ML estimates for materials that may not exist (not simulated directly).

ML-r²SCAN run on (01-1) CaU2O2Cl10 surface (P-1) finished: IP = 8.22 eV
ML-r²SCAN run on (100) RuAl2V3O12 surface (I-4) finished: IP = 6.55 eV
ML-r²SCAN run on NdLuLa2O6 (Pmn21), (010) surface (remark: 4f levels left out) finished: IP = 5.02 eV
ML-r²SCAN run on LuAgS2 (Pmn21), (210) surface finished: IP = 5.65 eV
ML-r²SCAN run on (100) CdMg2S3 surface (Fdd2) finished: IP = 6.63 eV
ML-r²SCAN run on (0001) Mg2Ga2Te5 surface (P-3m1) finished: IP = 4.77 eV
ML-r²SCAN run on (010) KCuHgS2 surface (P2/c) finished: IP = 4.60 eV
ML-r²SCAN run on (110) Ca4HfGe3Pb4O20 surface (P-1) finished: IP = 6.59 eV
ML-r²SCAN run on RbLiCuGaSnS5 (P2221), (010) surface finished: IP = 3.72 eV
ML-r²SCAN run on (100) ZrSn2O6 surface (Cmmm) finished: IP = 7.64 eV
ML-r²SCAN run on (10-12) Cs3Cl2Br surface (P-3m1) finished: IP = 5.79 eV
ML-r²SCAN run on (101) Li5Ni4AlTi2O12 surface (C2) finished: IP = 4.84 eV
ML-r²SCAN run on (010) Cs3ReO5 surface (P-1) finished: IP = 3.74 eV
ML-r²SCAN run on (001) Ca3(BO3)P surface (P212121) finished: IP = 3.51 eV
ML-r²SCAN run on (210) Nd3Si2O8Cl surface (Pnma) (remark: 4f levels left out) finished: IP = 6.51 eV
ML-r²SCAN+rVV10 run on (010) PuOBr2 surface (Fddd) finished: IP = 7.01 eV
ML-r²SCAN run on C6H6MnN4S2 (P21/c), (100) surface finished: IP = 4.81 eV
ML-r²SCAN run on CaTh2CuAs3Te (C2), (11-1) surface finished: IP = 4.56 eV
ML-r²SCAN run on (0001) NiZn2O3 surface (R-3m) finished: IP = 4.73 eV
ML-r²SCAN+U run on (100) MnCs2O4 surface (Fd-3m) finished: IP = 4.24 eV
ML-r²SCAN run on (11-20) NaSr3NbTe6 surface (R-3c) finished: IP = 4.00 eV
ML-r²SCAN run on (10-14) Ba6P3N surface (R-3) finished: IP = 2.35 eV
ML-PBEsol run on Ca6RuN5 (Cmcm), (111) surface finished: IP = 2.27 eV
ML-r²SCAN+rVV10 run on Al2Se2S (Cc), (010) surface finished: IP = 6.22 eV